Learned estimates of DFT results for real and hypothetical materials (not calculations).

[ML-r²SCAN] Mn4GeB (#62), (100) face: ΔE_H* (r2SCAN) = -0.68 eV
[ML-r²SCAN] GaNi3 (#225), (110) face: ΔE_S* (r2SCAN) = -2.24 eV
[an ML model of the study of adsorption in HSE06+D4 (starting from r2SCAN's structures)] CdMg3Te4 (P-43m), (110) surface: F* adsorption energy ΔE_ads (hybrid DFT, HSE06+D4) = -0.07 eV
[ML-RPBE] Al3Pt2Li3 (#160), (11-20) face: E_ads(O) from RPBE = -1.70 eV
[ML-r²SCAN] SnAu2Th (#194), (10-11) face: ΔE_H* (r2SCAN) = -0.36 eV
[an ML model of the study of adsorption in HSE06+D4 (starting from r2SCAN's structures)] alumotantite (aluminum tantalate), (001) face: OH adsorption energy (HSE06+D4) = 1.61 eV
[ML-r²SCAN] Rb9CeFe4F24 (P63/mmc), (0001) surface: ΔE_H* (r2SCAN) = -0.16 eV
[ML-RPBE] ScRu2In (P4/mmm), (113) surface: E_ads(H) from RPBE = -0.83 eV
[ML-RPBE] AlAgPdHf (#123), (103) face: E_ads(N) from RPBE = -1.96 eV
[an ML model of the study of adsorption in HSE06+D4 (starting from r2SCAN's structures)] YNaTe4 (#125), (001) face: H* adsorption energy ΔE_ads (hybrid DFT, HSE06+D4) = 0.84 eV
[an ML model of the study of adsorption in HSE06+D4 (starting from r2SCAN's structures)] Zr5Hf5Ce2Ge5N5 (#12), (010) face: Cl* adsorption energy ΔE_ads (hybrid DFT, HSE06+D4) = -2.90 eV
[an ML model of the study of adsorption in HSE06 (starting from r2SCAN's structures)] BeSiO3 (#72), (010) face: HSE06 adsorption energy of OH = 2.19 eV
[ML-r²SCAN] RbRu2Sb2 (I4/mmm), (001) surface: CO adsorption energy (r2SCAN) = -0.54 eV
[an ML model of the study of adsorption in HSE06+D4 (starting from r2SCAN's structures)] GaIrBa2 (#160), (11-20) face: O* adsorption energy ΔE_ads (hybrid DFT, HSE06+D4) = -1.59 eV
[an ML model of the study of adsorption in HSE06+D4 (starting from r2SCAN+rVV10's structures)] SnPt3 (Pm-3m), (111) surface: S* adsorption energy ΔE_ads (hybrid DFT, HSE06+D4) = -1.59 eV
[ML-r²SCAN] Ag4MgSc3 (#123), (110) face: ΔE_H* (r2SCAN) = -0.89 eV